Neural-network predictions for real and hypothetical materials.

Compound & Method & Remark & Electron barrier [eV] \\
\hline
Mo3Ge on GaN(0001) & ML-r2SCAN with HSE06 band edges & this method failed a lab check & 1.0 \\